crystal	symmetry	theory	remark	result
Ca9Hf2Mn10Zn21Pd6	P1	ML-r²SCAN	-	vibrational free energy (100 K) 21.3 meV/atom
ordered Zr0.75Ti0.25Cu2	Cmmm	ML-r²SCAN	-	reflectance (650 nm) 59.5 %
ZnAlBiTe	C2	ML-r2SCAN+rVV10	-	magnetic moment 0.000 μB/atom
C4H14Br2NO8Sm	P21	ML-r2SCAN+rVV10	4f levels left out	gap slope with pressure 26 meV/GPa
Ti4GaAs2N	P-3m1	ML-r²SCAN	-	absorption of a small sphere in water (700 to 1350 nm) 4.86 μm²/μm³
NiPdSe3	R-3	ML-r2SCAN+U	-	vibrational free energy (200 K) 4.1 meV/atom
Ac2Pb2C3N6Cl4	R-3	ML-r²SCAN	-	ionic permittivity 14.2
Sr2YCrO6	P2_1/c	ML-r²SCAN	-	Debye temperature 508 K
Cu5Ge2Rh5Au2	P4/mmm	ML-r²SCAN	-	Debye temperature 298 K
MoSe2(0001) (P6_3/mmc)/BaGeO3(001) (P2_12_12_1) junction	-	ML-r2SCAN+rVV10 with HSE06 band edges	-	conduction offset (film less substrate) -2.52 eV
BaTmTi2Ru2O7	P3m1	ML-r2SCAN+U	probably metallic, and in good metals electrons carry most of the heat	minimum lattice thermal conductivity 1.34 W/(m K)
LiCu2O4	I41/a	ML-r²SCAN	-	hole mass (in the ab plane) 6.7 m_e